# Properties predicted by machine learning for known or invented materials (not calculations)

ML-HSE06 predicts that an Y monovacancy in YNbO₄ in P2/c (remark: further charges may be stable) has a (0/1+) defect level above the top of the valence band of 1.2 eV.
ML-HSE06 predicts that N on the Ga site in GaY₃N₄ in Pmn2₁ (remark: further charges may be stable) has a (0/1+) defect level above the top of the valence band of 1.2 eV.
ML-HSE06 predicts that a N atom occupying an O lattice site in ordered In₁.₇₅Ga₀.₂₅O₃ in C2/c (remark: further charges may be stable) has a (0/1+) defect level above the top of the valence band of 1.1 eV.
ML-HSE06 gives O on the N site in CdAlON in Pca2₁ (remark: further charges may be stable) a (0/1+) defect level above the top of the valence band of 2.4 eV.
ML-DD-RSH-CAM predicts that a F monovacancy in MnFeF₄ in P2₁/c (remark: further charges may be stable) has a (0/1+) defect level above the top of the valence band of 3.8 eV.
ML-HSE06 gives a Ni atom occupying an In lattice site in InP in F4̄3m (remark: further charges may be stable) a (0/1+) defect level above the top of the valence band of 0.0 eV.
ML-r2SCAN with HSE06 band edges gives a Cr atom occupying a Tl lattice site in Cs₂TlBiSe₃ in P2₁3 (remark: further charges may be stable) a (0/1+) defect level above the top of the valence band of 0.9 eV.
ML-HSE06 predicts that a S interstitial in Y₄Si₂O₇S₃ in I4₁/amd (remark: further charges may be stable) has a (0/1+) defect level above the top of the valence band of 0.9 eV.
ML-r2SCAN with HSE06 band edges predicts that an O monovacancy in CaFe2O4-type SrSc₂O₄ (remark: further charges may be stable) has a (0/1+) defect level above the top of the valence band of 4.2 eV.
ML-HSE06 gives a H atom occupying a Sb lattice site in K₆Na₃GaSb₄ in P6₃/mmc (remark: further charges may be stable) a (0/1+) defect level above the top of the valence band of 0.6 eV.
ML-r2SCAN with HSE06 band edges gives Zr on Tb's site in TbBi2O4Br in P4/mmm (remark: further charges may be stable; 4f levels left out) a (0/1+) defect level above the top of the valence band of 2.3 eV.
ML-r2SCAN with HSE06 band edges gives a Co atom occupying an Au lattice site in AuGePS in R3m (remark: further charges may be stable) a (0/1+) defect level above the top of the valence band of 0.2 eV.
ML-HSE06 predicts that a Cl atom occupying an O lattice site in TiPb₃O₈ in Immm (remark: further charges may be stable) has a (0/1+) defect level above the top of the valence band of 1.7 eV.
ML-HSE06 gives a Ta interstitial in Sr₄TaN₄ in P1̄ (remark: further charges may be stable) a (0/1+) defect level above the top of the valence band of 0.8 eV.
ML-HSE06 gives interstitial H in ordered Mg₀.₂Zn₀.₈O in P3m1 (remark: further charges may be stable) a (0/1+) defect level above the top of the valence band of 2.7 eV.
ML-HSE06 predicts that an O interstitial in Zn₃Cd₂Sb₂O₁₀ in P2₁/c (remark: further charges may be stable) has a (0/1+) defect level above the top of the valence band of 0.9 eV.